Surrogate-model predictions

ML-predicted r2SCAN+rVV10 predicts that a film of hexagonal NbN(10-10) on ScAl3(110) has a work of separation (WoS) of 2.9 J m⁻².
ML-predicted r2SCAN+rVV10 gives a film of WC(10-10) on In(101) a work of separation (WoS) of 1.9 J m⁻².
ML-predicted r2SCAN+rVV10 gives a film of TiSe(10-10) on Li2Te(110) (remark: this method failed a lab check: work of separation) a work of separation (WoS) of 0.8 J m⁻².
ML-predicted r2SCAN+rVV10 predicts that a film of BaAg2(011) on CuGaSe2(101) (remark: this method failed a lab check: work of separation) has a work of separation (WoS) of 1.2 J m⁻².
ML-predicted r2SCAN+rVV10 gives P6/mmm LaZn5(0001) on R-3c ScBO3(10-11) (remark: this method failed a lab check: work of separation) a work of separation (WoS) of 0.9 J m⁻².
ML-predicted r2SCAN+rVV10 predicts that a film of IrO2(100) on CoSi2(110) has a work of separation (WoS) of 3.7 J m⁻².
ML-predicted r2SCAN+rVV10 predicts that P63/mmc Be(0001) on I-42m Cu2WS4(001) (remark: this method failed a lab check: work of separation) has a work of separation (WoS) of 0.2 J m⁻².
ML-predicted r2SCAN+rVV10 predicts that a film of NiSb(0001) on TaO2(100) has a work of separation (WoS) of 1.6 J m⁻².